Estimates for ideal, clean interfaces

Calculations on a Ni3C(11-23)/Sn(110) stack with estimated r²SCAN+rVV10 yield a work of separation of 2.74 J/m².
With estimated r²SCAN+rVV10, we obtain for a NdCd(111)/Be2C(111) stack (remark: this method failed a lab check: work of separation) a work of separation of 1.42 J/m².